Neural-network predictions for possibly hypothetical materials

When LiAgHfF6 (P-31c) is calculated with ML-r2SCAN, the hole mass is 8 m_e.
We ran ML-HSE06 with spin–orbit coupling on K4MgP14 (P2/c) and found that its hole mass is 3.1 m_e.
We ran ML-r2SCAN+rVV10 on monoclinic C4H4FN3O (P21/c) and found that its hole mass is 6 m_e.
When trigonal Ac3Co2ScO9 (P-3m1) is calculated with ML-r2SCAN+U, the hole mass is 6 m_e.
We ran ML-r2SCAN+rVV10 on monoclinic Cs3NaPuAgBr9 (P2/m) and found that its hole mass is 2.4 m_e.
We ran ML-r2SCAN on orthorhombic La2MgO4 (Pbam) and found that its hole mass is 2.4 m_e.
We ran ML-r2SCAN on orthorhombic AuCrSnSe3 (Cmcm) and found that its hole mass is 0.7 m_e.
We ran ML-r2SCAN+rVV10 on cubic CsInSe4Br6 (Fm-3m) and found that its hole mass is 3.1 m_e.
We ran ML-HSE06 with spin-orbit coupling where it matters, averaged at 300 K, over all directions on triclinic InBiP2Cl6F6 (P1) and found that its mean hole mass in HSE06 is 2.1 mₑ.
We ran ML-r2SCAN on monoclinic K2CoO3 (C2/m) and found that its hole mass is 13 m_e.
When tetragonal GaAsS4 (I-4) is calculated with ML-r2SCAN+rVV10, the hole mass is 1.1 m_e.
We ran ML-r2SCAN+U on trigonal MgNiCoF6 (P-31c) and found that its hole mass is 24 m_e.
We ran ML-r2SCAN+rVV10 on TlHgIrBr6 (P312) and found that its hole mass is 1.8 m_e.
We ran ML-r2SCAN+rVV10 on rhombohedral K8SiGe2PtSe6S6 (R3m) and found that its hole mass is 3.1 m_e.
When triclinic Co2TiSi4O12 (P-1) is calculated with ML-r2SCAN+U, the hole mass is 15 m_e.
We ran ML-r2SCAN on hexagonal actinium trifluoride (AcF3) (P63cm) and found that its hole mass is 5 m_e.